According to ML-r2SCAN, CaRh2Al (Fm-3m, No. 225) has a volume-specific absorption cross-section σ_abs/V of a small sphere in H₂O (700–1350 nm) of 6.02 μm²/μm³.